A fitted model's guesses (not simulated directly):

[ML-r2SCAN+rVV10] a-W–C–N–H (5 at.% W, 73 at.% C, 9 at.% N and 13 at.% H, density 2.322 g/cm³) (remark: a learned potential made the glass): ΔE_form = 0.29 eV per atom
[ML-r2SCAN with HSE06 band edges] Mg3ZnO4 [Cm], Cl on O's site, in the growth that favours it most (remark: further charges may be stable): formation energy with the Fermi level at midgap = 0.15 eV
[ML-r2SCAN+rVV10] CuBSe2 (110)/FeSi2 (010) interface (remark: this method failed a lab check): ideal work of separation = 1.34 J m-2
[ML-r2SCAN+rVV10 with HSE06 band edges] AuI (001) deposited on BaAgSb (10-10): hole barrier from AuI into BaAgSb = -1.65 eV
[ML-r2SCAN with HSE06 band edges] interface between V2AlC and 3C-SiC (001) (remark: this method failed a lab check): Schottky barrier Φ_n = 0.30 eV
[ML-r2SCAN on a learned potential's paths] Y5CSe4 [I4/mmm], Se migration by the vacancy mechanism, path: the easiest: activation energy for migration = 1.92 eV
[ML-r2SCAN with HSE06 band edges] MgCdO2 [Cm], F dopant on an O site (remark: further charges may be stable): (1+/0) defect level above the top of the valence band = 2.35 eV
[ML-DFT (r2SCAN)] Na2B3C3 [P63/mcm], (11-22) surface: WF = 3.15 eV
[ML-r2SCAN+U] YBiMg6O9 [P21/m]: shear modulus G = 80 GPa
[ML-r2SCAN+rVV10] PtP2 (100)/Lu2WO6 (001) interface (remark: this method failed a lab check): ideal work of separation = 1.60 J m-2
[ML-DFT (r2SCAN)] K4As2O5 [Cm]: E_f = -1.72 eV per atom
[ML-DFT (r2SCAN)] a-Si-Sc-O-N (cation ratio Si:Sc = 60:40, N/(N+O) = 0.23) (remark: a learned potential made the glass): estimated bandgap energy with band tails included = 3.31 eV
[ML-DFT (r2SCAN)] YHfNi [P4/nmm]: estimated electronic band gap = 0.00 eV
[ML-DFT (r2SCAN)] interface between PtSi and ZnSe (001): energy per unit interface area = 1.00 J m-2
[ML-hybrid DFT (HSE06)] LuTi2HPtO7 [C2/c]: electronic dielectric constant = 5.18
[ML-DFT (r2SCAN)] Sc3TiGa4 [Pmma]: estimated electronic band gap = 0.00 eV
[ML-DFT (r2SCAN)] La3CBi(0 1 0) surface [Cmcm]: WF = 3.43 eV
[ML-RPBE] HgSbAs [P3m1], (0001) surface: E_ad of H using RPBE = 0.60 eV
[ML-r2SCAN+rVV10] a-Ge–As–P–Se (16 at.% Ge, 24 at.% As, 7 at.% P and 53 at.% Se) (remark: a learned potential made the glass): ΔE_form = -0.07 eV per atom
[ML-r2SCAN, from the Fermi surface] Na2Si [R-3m]: average plasma frequency = 3.14 eV
[ML-DFT (r2SCAN)] a-Al-Sr-O-N (cation ratio Al:Sr = 95:5, N/(N+O) = 0.18) (remark: a learned potential made the glass): dielectric constant κ (static) = 9.1
[ML-DFT (r2SCAN)] solid solution of carbon in molybdenum at a temperature of 900 K: GB segregation free energy = -2.19 eV
[ML-DFT (r2SCAN)] tetragonal V5Si3(2 1 1) surface: surface formation energy = 2.64 J m-2
[ML-DFT (r2SCAN)] TlInS2 [R-3m], (10-14) surface: surface formation energy = 0.23 J m-2